# Approximate values from a learned model for real and hypothetical materials

Task: estimate the ML-DFT-r2SCAN result for a neutral N monovacancy (V_{N}) in LiN2 in P63/mmc, No. 194 (N-rich conditions).
Answer: defect formation energy 1.0 eV

Q: What does ML-DFT-HSE06 give for LiBeAsO4 in R3?
A: The estimated band-gap energy is 6.4 eV.

Task: estimate the ML-r2SCAN+U result for LaTaO4 in C2 (remark: without LO-TO splitting).
Answer: highest phonon wavenumber at q = 0 (without LO–TO splitting) 838 cm-1

Q: What does an ML model of a learned potential give for amorphous Si63Ta37 oxide?
A: The density ρ is 3.9 g/cm³.

Q: What does ML-DFT-r2SCAN give for Zn3CaN2Cl2 in Cm?
A: The valence-band hole effective mass is 2.0 mₑ.

Q: What does ML-r2SCAN with HSE06's shift give for amorphous Ga31Si26Nb22Bi21 oxide (remark: a learned potential made the glass; this method failed a lab check)?
A: The estimated optical band gap (Tauc) is 4.3 eV.

Task: estimate the ML-RPBE result for uranium rhodium germanium(2 1 0) surface in Pnma, No. 62.
Answer: RPBE Ead(CO) -1.2 eV

Q: What does ML-r2SCAN with HSE06 band edges give for an Al monovacancy (V_{Al}) in LiMgAl3P4 in Pmn21, No. 31 (remark: further charges may be stable)?
A: The donor level (1+/0) above Ev is 1.0 eV.

Q: What does ML-DFT-r2SCAN give for Li2AgGaP2 in Ibam, No. 72?
A: The ion-clamped dielectric constant (r²SCAN) is 10.

Q: What does ML-r2SCAN+rVV10 give for Sr2ZnPAs in P21/m (at 300 K)?
A: The kL (no isotope scattering) is 2.6 W m⁻¹ K⁻¹.

Task: estimate the ML-r2SCAN, quasi-harmonic to first order result for BaCaF4 in I41/amd, No. 141.
Answer: r2SCAN-calculated average linear thermal expansivity at T = 300 K 20 ppm/K

Task: estimate the ML-DFT-HSE06 result for As19H13N in C2/c, No. 15.
Answer: estimated band-gap energy 1.9 eV

Q: What does ML-r2SCAN+rVV10 with HSE06 band edges give for Cmcm Hf3AlN(010) on P213 OsSi(100) (remark: this method failed a lab check)?
A: The n-type Schottky barrier is 0.6 eV.

Q: What does ML-r2SCAN+rVV10 give for amorphous tantalum silicon aluminum oxide (Si/(Ta+Si+Al) = 0.15, Al/(Ta+Si+Al) = 0.05) (remark: a learned potential made the glass)?
A: The formation energy per atom is -3.0 eV per atom.

Task: estimate the ML-DFT-r2SCAN result for crystalline Ti3Pt on amorphous Al2O3 (remark: a learned potential made the glass).
Answer: unrelaxed work of adhesion 3.9 J/m²

Q: What does ML-r2SCAN+rVV10 with HSE06 band edges give for YPt2 (111)/CaZn2P2 (0001) (remark: this method failed a lab check)?
A: The n-type Schottky barrier is 0.8 eV.